Estimates, from a fitted model

Columns: ML-estimated mean atomic volume [Å³]; ML-estimated heat of formation [eV/atom]; ML-estimated highest phonon frequency [wavenumbers]
BaCa<sub>2</sub>P<sub>2</sub>, 30, -1.33, 258
MnH4C6I2Cl2, 18.1, -0.18, 3098
C<sub>9</sub>SBrNCl<sub>5</sub>, 18.0, 0.05, 1941
Cu<sub>2</sub>Co<sub>0.92</sub>Ni<sub>0.08</sub>SnSe<sub>4</sub>, 23, -0.34, 250
NdBiTeSO, 24, -1.69, 442
Mo3Sn2Sb, 18.9, -0.03, 277
Fe<sub>4</sub>Ni<sub>3</sub>As<sub>6</sub>O<sub>24</sub>, 11.7, -1.50, 958
RbSe, 40, -1.09, 221
PrFe<sub>4</sub>C<sub>3</sub>O<sub>12</sub>, 10.7, -1.88, 1412
CsGe<sub>0.98</sub>Sn<sub>0.02</sub>Se<sub>3</sub>, 33, -0.78, 321
H<sub>5</sub>PbMg<sub>2</sub>SClN<sub>6</sub>, 12.9, -0.34, 3302
CsLa<sub>2</sub>VH<sub>2</sub>O<sub>5</sub>, 15.0, -2.59, 1611
NbCoP, 12.7, -0.89, 444
Ba<sub>4</sub>Cr<sub>3</sub>S<sub>6</sub>Br<sub>4</sub>, 27, -1.79, 405
BaTa<sub>2</sub>Cu<sub>2</sub>O<sub>8</sub>, 12.4, -2.51, 851
GaPbNO<sub>4</sub>, 14.5, -1.14, 1230
Cs<sub>2</sub>K<sub>2</sub>Al<sub>10</sub>O<sub>17</sub>, 13.9, -3.18, 968
Cs2Mo3Se2O16, 16.2, -1.64, 1046
Y<sub>3</sub>Ge<sub>3</sub>HO<sub>10</sub>, 12.5, -2.81, 1316
Nd<sub>8</sub>Al<sub>2</sub>S<sub>3</sub>Ni<sub>2</sub>Se<sub>14</sub>, 24, -1.74, 368
CuPdRh<sub>2</sub>, 13.6, 0.00, 237
TbCuH3WO7, 11.0, -1.96, 2467
Ga<sub>4</sub>C<sub>3</sub>, 12.7, 0.16, 746
KSrSb, 38, -0.90, 148